At the ML-r2SCAN+rVV10 level, BaHgGe$_2$S$_4$ (Fdd2) shows a constant-volume specific heat (Cv, 298 K) of 0.302 J/(g K).
At the ML-r2SCAN+U level, NbVSi$_4$ (C2/m) shows a constant-volume specific heat (Cv, 298 K) of 0.496 J/(g K).
At the ML-r²SCAN level, Ba$_2$LaAu$_{15}$ (P$\bar{3}$1m) shows a constant-volume specific heat (Cv, 298 K) of 0.133 J/(g K).
According to ML-r2SCAN+rVV10, hexagonal Be1 Pt1 Se3 (P6₃/mmc) has a constant-volume specific heat (Cv, 298 K) of 0.250 J/(g K).
According to ML-r²SCAN, orthorhombic Gd1 N1 O2 Zr1 (Pnma) has a constant-volume specific heat (Cv, 298 K) of 0.337 J/(g K).
According to ML-r2SCAN+U, AgMnO$_2$ (C2/m) has a constant-volume specific heat (Cv, 298 K) of 0.408 J/(g K).
According to ML-r²SCAN, HoPtSn (F$\bar{4}$3m) has a constant-volume specific heat (Cv, 298 K) of 0.153 J/(g K).
According to ML-r²SCAN, NaPO3 (R-3) has a constant-volume specific heat (Cv, 298 K) of 0.798 J/(g K).
At the ML-r2SCAN+rVV10 level, Na3Bi2Cl9 (P-3m1) shows a constant-volume specific heat (Cv, 298 K) of 0.420 J/(g K).
According to ML-r²SCAN, CuRh$_2$ (Immm) has a constant-volume specific heat (Cv, 298 K) of 0.265 J/(g K).
According to ML-r2SCAN+U, GeSeO$_4$ (Cmcm) has a constant-volume specific heat (Cv, 298 K) of 0.505 J/(g K).
At the ML-r²SCAN level, CoRu$_3$ (P321) shows a constant-volume specific heat (Cv, 298 K) of 0.256 J/(g K).
At the ML-r²SCAN level, La$_3$Bi$_2$Se (P2/m) shows a constant-volume specific heat (Cv, 298 K) of 0.163 J/(g K).
According to ML-r²SCAN, CaGa5Cu8Au3 (F-43m) has a constant-volume specific heat (Cv, 298 K) of 0.273 J/(g K).
At the ML-r²SCAN level, Mg2Ge5N8 (Cc) shows a constant-volume specific heat (Cv, 298 K) of 0.489 J/(g K).
At the ML-r²SCAN level, CsMgBO3 (P213) shows a constant-volume specific heat (Cv, 298 K) of 0.480 J/(g K).
According to ML-r²SCAN, ZrBi (P6$_3$/mmc) has a constant-volume specific heat (Cv, 298 K) of 0.163 J/(g K).
At the ML-r²SCAN level, V$_4$Zn$_2$CN (P$\bar{3}$m1) shows a constant-volume specific heat (Cv, 298 K) of 0.446 J/(g K).
According to ML-r2SCAN+U, SrCoNi$_2$Ag$_4$O$_{15}$ (R3m) has a constant-volume specific heat (Cv, 298 K) of 0.470 J/(g K).
At the ML-r²SCAN level, Tb$_8$HfSn$_3$S$_{20}$ (C2) shows a constant-volume specific heat (Cv, 298 K) of 0.297 J/(g K).
At the ML-r²SCAN level, Ba4Ca2Mg3O9 (Cmcm) shows a constant-volume specific heat (Cv, 298 K) of 0.445 J/(g K).
According to ML-r²SCAN, TlBa$_2$SbO$_6$ (C2/m) has a constant-volume specific heat (Cv, 298 K) of 0.301 J/(g K).
At the ML-r2SCAN+U level, TiNb$_2$SbF$_{12}$ (P312) shows a constant-volume specific heat (Cv, 298 K) of 0.577 J/(g K).
According to ML-r2SCAN+U, La$_2$ZnVO$_6$ (P2$_1$/c) has a constant-volume specific heat (Cv, 298 K) of 0.416 J/(g K).